Machine-learning estimates, not calculations

1. alpha-quartz SiO2, O-site Br next to a Si vacancy: surrogate HSE06 association energy for (Br_O-V_Si)^× from Br_O^• + V_Si′ (isolated defects minus complex) 7.19 eV
2. HfSiO4 (I41/amd, no. 141), diffusion of interstitial Mo, zircon-type, +3 charge state: ML-predicted HSE06 migration barrier 1.22 eV
3. MgO, Mg-site Lu next to a Cr interstitial: surrogate HSE06 (remark: shallow levels aren't counted) E_CBM - E(-1/0) 0.19 eV
4. beta-Si3N4 (P63/m, no. 176), N vacancy next to a Si vacancy: ML-predicted HSE06 (remark: shallow levels aren't counted) E(+1/+2) - E_VBM 0.53 eV